Values estimated by a neural network for known or invented materials:

[ML-r2SCAN+U, with HSE06's ε∞] C14H15NO in Pc, No. 7: static dielectric constant = 3.67